a-Si0.85B0.15 (density 2.315 g/cm³)
functional: ML-r²SCAN+rVV10
remark: a learned potential made the glass
energy of formation from the elements: 0.32 eV atom⁻¹

amorphous Mg41Si36K23 oxide
functional: ML-r²SCAN+rVV10
remark: a learned potential made the glass
energy of formation from the elements: -2.88 eV atom⁻¹

a-B8Co48H34N10 (density 2.081 g/cm³)
functional: ML-r²SCAN+rVV10
remark: a learned potential made the glass
energy of formation from the elements: 0.19 eV atom⁻¹

a-Ge47Se18Te35
functional: ML-r²SCAN+rVV10
remark: a learned potential made the glass
energy of formation from the elements: 0.00 eV atom⁻¹

a-Te0.51Zr0.4Ge0.09O2
functional: ML-r²SCAN+rVV10
remark: a learned potential made the glass
energy of formation from the elements: -2.16 eV atom⁻¹

a-Al0.76Sr0.18Si0.06O1.44
functional: ML-r²SCAN+rVV10
remark: a learned potential made the glass
energy of formation from the elements: -3.25 eV atom⁻¹

amorphous In63Ga19Al11Zn7 oxide
functional: ML-r²SCAN+rVV10
remark: a learned potential made the glass
energy of formation from the elements: -1.96 eV atom⁻¹

a-Ge33Sb23Se32Te12
functional: ML-r²SCAN+rVV10
remark: a learned potential made the glass
energy of formation from the elements: -0.03 eV atom⁻¹

a-Zn0.53Ge0.36Al0.11O1.415
functional: ML-r²SCAN+rVV10
remark: a learned potential made the glass
energy of formation from the elements: -1.84 eV atom⁻¹

a-Si0.45Ca0.35Al0.12B0.08OxNy (N/(N+O) = 0.34)
functional: ML-r²SCAN+rVV10
remark: a learned potential made the glass
energy of formation from the elements: -2.48 eV atom⁻¹

a-Ag6Ge48S41Se5
functional: ML-r²SCAN+rVV10
remark: a learned potential made the glass
energy of formation from the elements: -0.10 eV atom⁻¹

amorphous Fe91Cu5Ge4
functional: ML-r²SCAN
remark: a learned potential made the glass
energy of formation from the elements: 0.11 eV atom⁻¹

a-Si0.63Al0.29Hf0.08OxNy (N/(N+O) = 0.46)
functional: ML-r²SCAN+rVV10
remark: a learned potential made the glass
energy of formation from the elements: -2.15 eV atom⁻¹

amorphous Ti22Ge36Te42
functional: ML-r²SCAN+rVV10
remark: a learned potential made the glass
energy of formation from the elements: -0.19 eV atom⁻¹

a-Y0.57Si0.43O1.715
functional: ML-r²SCAN+rVV10
remark: a learned potential made the glass
energy of formation from the elements: -3.51 eV atom⁻¹

a-Zn0.61Si0.39OxNy (N/(N+O) = 0.29)
functional: ML-r²SCAN+rVV10
remark: a learned potential made the glass
energy of formation from the elements: -1.76 eV atom⁻¹

a-Ag42La24S12Sb22
functional: ML-r²SCAN+rVV10
remark: a learned potential made the glass
energy of formation from the elements: -0.64 eV atom⁻¹

a-Si0.64Li0.18Al0.18O1.64
functional: ML-r²SCAN+rVV10
remark: a learned potential made the glass
energy of formation from the elements: -2.95 eV atom⁻¹

a-Ga42Ge10Se48
functional: ML-r²SCAN+rVV10
remark: a learned potential made the glass
energy of formation from the elements: -0.47 eV atom⁻¹

a-In0.53Zn0.35Sn0.12O1.385
functional: ML-r²SCAN+rVV10
remark: a learned potential made the glass
energy of formation from the elements: -1.71 eV atom⁻¹

a-La0.76Si0.24O1.62
functional: ML-r²SCAN+rVV10
remark: a learned potential made the glass
energy of formation from the elements: -3.59 eV atom⁻¹

a-C92Hf3N5 (density 2.709 g/cm³)
functional: ML-r²SCAN+rVV10
remark: a learned potential made the glass
energy of formation from the elements: 0.51 eV atom⁻¹

a-Nb9Se91
functional: ML-r²SCAN+rVV10
remark: a learned potential made the glass
energy of formation from the elements: -0.07 eV atom⁻¹

a-Si0.92Zr0.08OxNy (N/(N+O) = 0.2)
functional: ML-r²SCAN+rVV10
remark: a learned potential made the glass
energy of formation from the elements: -2.55 eV atom⁻¹